Approximate values from a learned model for real and hypothetical materials (not simulated directly):

ML-r²SCAN+U+rVV10 gives MnSn2O6 (space group Pbcn) a G of 105 GPa.
ML-DFT-r2SCAN predicts that HfTi4W5 (space group I4mm) has a G of 52 GPa.
ML-r²SCAN+rVV10 predicts that a BaCu$_4$S$_3$(010) (Cmcm)/AgAlS$_2$(110) (I$\bar{4}$2d) stack (remark: this method failed a lab check) has a work of separation of 0.6 J/m^2.
ML-DFT-HSE06 predicts that PbTeO3 (space group P21/m) has an ε$_∞$ of 4.8.